Estimates for ideal, clean interfaces

orthorhombic MgGeN2 (010)/cubic Cu3TaS4 (110) interface by ML-predicted r2SCAN+rVV10 → ideal work of separation 0.85 J/m2
P63/mmc Ru(0001) on C2/m Pt3Si(110) by ML-predicted r2SCAN+rVV10 → ideal work of separation 4.6 J/m2
L12 HfIr3 (111)/hexagonal MoN (11-20) interface by ML-predicted r2SCAN+rVV10 → ideal work of separation 4.53 J/m2
α-Ga (001)/monoclinic As2Te3 (001) interface by ML-predicted r2SCAN+rVV10 (remark: this method failed a lab check: work of separation) → ideal work of separation 0.52 J/m2
cubic Cs2TeBr6 (111)/trigonal HfSe2 (0001) interface by ML-predicted r2SCAN+rVV10 → ideal work of separation 0.24 J/m2
L12 CuAu3 (100)/cubic TmAu (100) interface by ML-predicted r2SCAN+rVV10 → ideal work of separation 3.43 J/m2
monoclinic Hf2Te (001)/hexagonal CaP (10-10) interface by ML-predicted r2SCAN+rVV10 (remark: this method failed a lab check: work of separation) → ideal work of separation 1.65 J/m2
ε-Cu15Si4 (110)/cubic CoAl (110) interface by ML-predicted r2SCAN+rVV10 → ideal work of separation 3.43 J/m2
tetragonal ZnP2 (001)/scheelite-type CaZnF4 (001) interface by ML-predicted r2SCAN+rVV10 → ideal work of separation 0.64 J/m2
P42/mnm ZnF2(110) on F-43m BeS(110) by ML-predicted r2SCAN+rVV10 → ideal work of separation 1.15 J/m2
hexagonal NbN (10-12)/orthorhombic Ta3S2 (010) interface by ML-predicted r2SCAN+rVV10 → ideal work of separation 2 J/m2
Pm-3m YbIn(110) on Pnma HfSi(110) by ML-predicted r2SCAN+rVV10 → ideal work of separation 2.1 J/m2
fcc Pd (100)/tetragonal CuAu (001) interface by ML-predicted r2SCAN+rVV10 → ideal work of separation 3.96 J/m2
Pm-3m VIr3(100) on F-43m GaAs(100) by ML-predicted r2SCAN+rVV10 (remark: this method failed a lab check: work of separation) → ideal work of separation 3.67 J/m2
orthorhombic AuSn4 (001)/fcc Au (100) interface by ML-predicted r2SCAN+rVV10 → ideal work of separation 1.75 J/m2
Fm-3m Yb(111) on I-42m Cu2CdSnS4(001) by ML-predicted r2SCAN+rVV10 (remark: this method failed a lab check: work of separation) → ideal work of separation 2.11 J/m2